{"formula": "gold(111) (Fm-3m) deposited on gallium antimonide (110) (F-43m)", "xc": "ML-r2SCAN+rVV10 with HSE06 band edges", "remark": "this method failed a lab check", "electron barrier [eV]": 0.48}
{"formula": "gold(111) (Fm-3m) deposited on CaO2H2(0001) (P-3m1)", "xc": "ML-r2SCAN+rVV10 with HSE06 band edges", "remark": "this method failed a lab check", "electron barrier [eV]": 4.75}
{"formula": "Zr5Si3(10-10) (P63/mcm) deposited on boron subarsenide (01-12) (R-3m)", "xc": "ML-r2SCAN+rVV10 with HSE06 band edges", "remark": "this method failed a lab check", "electron barrier [eV]": 1.23}
{"formula": "Cu15Si4(110) (I-43d) deposited on CaPtO3(010) (Cmcm), fit 2", "xc": "ML-r2SCAN+rVV10 with HSE06 band edges", "remark": "this method failed a lab check", "electron barrier [eV]": 1.18}
{"formula": "diplatinum silicide (101) (I4/mmm) deposited on magnesium carbonate (10-14) (R-3c)", "xc": "ML-r2SCAN+rVV10 with HSE06 band edges", "remark": "this method failed a lab check", "electron barrier [eV]": 3.03}
{"formula": "Fd-3m LaRu2(111) on Pbam Bi2Al4O9(100)", "xc": "ML-r2SCAN+rVV10 with HSE06 band edges", "remark": "this method failed a lab check", "electron barrier [eV]": 0.57}
{"formula": "platinum(111) (Fm-3m) deposited on silica(100) (I-42d)", "xc": "ML-r2SCAN+rVV10 with HSE06 band edges", "remark": "this method failed a lab check", "electron barrier [eV]": 4.11}
{"formula": "nickel antimonide (10-10) (P63/mmc) deposited on cadmium chloride (0001) (R-3m)", "xc": "ML-r2SCAN+rVV10 with HSE06 band edges", "remark": "this method failed a lab check", "electron barrier [eV]": 0.88}